# A fitted model's guesses for materials that may not exist

When a (01-12)-oriented ordered Sr1.5Ca0.5SnO3 surface (space group #164) is calculated with ML-r2SCAN, the E_surf is 0.61 J m-2. When a (113)-oriented BeZr2SiTe2 surface (space group #115) is calculated with ML-r2SCAN, the E_surf is 0.72 J m-2.